Surrogate-model predictions

1. ZrSiO4 (I41/amd), interstitial Ga diffusion, zircon-type, charge +3: ML-r2SCAN migration energy 0.31 eV
2. Hf0.5Zr0.5O2 in hafnia's polar orthorhombic form, with Hf and Zr in alternate (001) planes, interstitial H next to interstitial Na: ML-predicted HSE06 energy released by the reaction H_i(-1) + Na_i(0) → H_i–Na_i(-1) 0.32 eV